{"formula": "cubic Hf-Zr-Ru compound HfZrRu2", "sg": "Fm-3m", "xc": "ML-r2SCAN, quasi-harmonic to first order", "mean linear thermal expansion coefficient at room temperature from r2SCAN [ppm/K]": 6.3}